In place of calculations or measurements, all entries below give a machine-learned model's estimate of what the named method would yield. Some random noise has been added.

Turning to the nearest-neighbour pair of Si occupying one W site and substitutional Br on the S site in monolayer WS2, the estimated HSE06 defect binding energy (pair and separate parts all uncharged, positive means bound) amounts to 2.7 eV.
The value we adopt for the estimated HSE06 pairing energy (isolated neutral defects minus neutral pair, positive if bound) of the nearest-neighbour pair of a single W atom replacing Zn and substitutional Mn on the Zn site in ZnS (F-43m) is about 1.8 eV.
Based on estimated HSE06, the complex binding energy (sum of the two neutral formation energies minus that of the neutral pair) for the C_i defect adjacent to As occupying one P site in InP (F-43m) is estimated at 0.5 eV.
Going by estimated HSE06, the binding energy (separated minus paired, all defects neutral) for the 1NN complex of Nb on the Ge sublattice with F at an interstitial site in quartz-type GeO2 should be 4.6 eV.
Property: pair binding energy (energy of the isolated neutral defects minus that of the neutral pair); system: a defect pair in α-Al2O3 with Si at a site normally held by O next to an interstitial Cu atom; estimated HSE06 value: 4.32 eV.
The binding energy that estimated HSE06 assigns to one Al atom in place of a host Cu atom adjacent to Cd on the Cu sublattice in cuprite Cu2O (remark: all defects neutral) is 1.76 eV.
The estimated HSE06 result for the defect-defect binding energy of C at a site normally held by Ti in the first coordination shell of a single Bi atom replacing O in rutile TiO2 (remark: all defects neutral) is 2.24 eV.
For one Ag atom in place of a host In atom adjacent to As occupying one O site in bixbyite In2O3, the defect binding energy (pair and separate parts all uncharged, positive means bound) at the estimated HSE06 level of theory is about 1.7 eV.
For zinc-blende GaP with a single Ag interstitial sitting right next to the Se-on-P substitution, the neutral-pair binding energy at the estimated HSE06 level of theory is 0.24 eV.
The pairing energy (isolated neutral defects minus neutral pair, positive if bound) for a defect pair in SnO (P4/nmm) with an empty O lattice site next to an interstitial Zr atom, according to estimated HSE06, is 0.23 eV.
